Approximate values from a learned model for real and hypothetical materials:

[ML-r2SCAN with hybrid band edges] GaAs–a-Sm2O3 interface (remark: a learned potential made the glass; this method failed a lab check; 4f levels left out): conduction-edge offset (Sm2O3 relative to GaAs) = 1.6 eV